Output of a DFT surrogate for materials that may not exist (not simulated directly).

[ML-r2SCAN] amorphous La72Al14Si10Sc4 oxide (remark: a learned potential made the glass): predicted gap with tail states = 4.0 eV
[ML-r2SCAN] amorphous Al-Mg-Si-O (cation ratio Al:Mg:Si = 71:21:8) (remark: a learned potential made the glass): predicted gap with tail states = 4.0 eV
[ML-r2SCAN] amorphous Al-Y-Si-Ta-O (cation ratio Al:Y:Si:Ta = 39:36:13:12) (remark: a learned potential made the glass): predicted gap with tail states = 4.2 eV
[ML-HSE06] amorphous Si29.5Mg10.9O39.4N20.3 (remark: a learned potential made the glass): predicted gap with tail states = 4.4 eV
[ML-HSE06] amorphous Mg-doped GeO2 (8 cation % Mg) (remark: a learned potential made the glass): predicted gap with tail states = 4.6 eV
[ML-HSE06] amorphous Si24.4Al7.8Sc6.6O42.8N18.4 (remark: a learned potential made the glass): predicted gap with tail states = 4.3 eV
[ML-r2SCAN] amorphous Si69Sr31 oxynitride with 35% N (remark: a learned potential made the glass): predicted gap with tail states = 3.3 eV
[ML-r2SCAN] amorphous Si22.6La11.7Al6O35.8N23.9 (remark: a learned potential made the glass): predicted gap with tail states = 3.2 eV
[ML-r2SCAN] amorphous Si84Al16 oxynitride with 6% N (remark: a learned potential made the glass): predicted gap with tail states = 4.5 eV
[ML-r2SCAN] amorphous Ta47Mg39Y14 oxynitride with 40% N (remark: a learned potential made the glass): predicted gap with tail states = 2.8 eV
[ML-r2SCAN] amorphous Sr-Si-Ti-O (cation ratio Sr:Si:Ti = 54:38:8) (remark: a learned potential made the glass): predicted gap with tail states = 3.7 eV
[ML-r2SCAN] amorphous Si71Sc21Al8 oxynitride with 40% N (remark: a learned potential made the glass): predicted gap with tail states = 3.1 eV